A fitted model's guesses for materials that may not exist:

Sn2H3I in P-3m1 was studied in ML-DFT (r2SCAN), where its elastic constant (C13) equals 11 GPa. Within ML-r2SCAN+rVV10, Cs2ZnSnSe4 in C2/c is found to have an elastic constant (C13) of 13 GPa. C16H16O14Pu in P-1 was studied in ML-r2SCAN+rVV10, where its elastic constant (C13) equals 18 GPa. BaSrAuSi3 in Cmme was studied in ML-DFT (r2SCAN), where its elastic constant (C13) equals 31 GPa.